Estimated by a model fitted to DFT

Compound  Space group  System  Functional  Result
tetragonal ZrO2  -  As_O–V_O pair in the -1 charge state  ML-estimated HSE06  migration barrier 3.22 eV
Ge  Fd-3m  C_int(+2), diamond-cubic  ML-HSE06  energy barrier for diffusion (excluding formation) 0.75 eV
CdTe  F-43m  interstitially diffusing Pt in charge state 0, zinc-blende  surrogate r2SCAN  migration energy 0.58 eV
polar orthorhombic HfO2  -  Te atom at an interstitial site in the +6 charge state  ML-estimated HSE06  migration barrier 2.78 eV
3C-SiC  -  -2 state of the Zr_C–V_C complex  ML-predicted HSE06  energy barrier for diffusion (excluding formation) 5.07 eV
GaAs  F-43m  Cl migration by the vacancy mechanism, zinc-blende, on As's site, paired with a vacancy of As, charge +1  ML-r2SCAN  kinetic barrier to long-range diffusion 2.48 eV
Si  -  Nb_Si–V_Si complex in charge state -1, diamond-cubic  ML-r2SCAN  migration barrier 2.05 eV
BAs  F-43m  N atom at an interstitial site [-3], zinc-blende  ML-estimated r2SCAN  activation energy for migration 1.83 eV
ZnSe  F-43m  mobile interstitial Ge carrying total charge +2, zinc-blende  ML-predicted HSE06  rate-limiting migration barrier 0.81 eV
WS2  -  interstitial Li atom in the +1 charge state, bulk 2H  surrogate HSE06  migration barrier 0.51 eV
C  Fd-3m  interstitial As with charge +1, diamond-cubic  ML-r2SCAN  migration barrier 4.01 eV
Sc2O3  Ia-3  W in interstitial configuration in charge state +2, bixbyite  ML-predicted r2SCAN  kinetic barrier to long-range diffusion 2.35 eV
MoS2  -  P interstitial, q = -1, bulk 2H  ML-estimated r2SCAN  hopping barrier for long-range diffusion 1 eV
SrTiO3  I4/mcm  interstitial F atom [-1], tetragonal  ML-predicted r2SCAN  kinetic barrier to long-range diffusion 0.97 eV
YOF  R-3m  Mn migration by the interstitial mechanism, rhombohedral, charge +2  ML-estimated r2SCAN  kinetic barrier to long-range diffusion 2.17 eV
InP  F-43m  vacancy-mediated S diffusion, zinc-blende, on P's site, paired with a vacancy of P, charge -2  surrogate r2SCAN  migration barrier 2.34 eV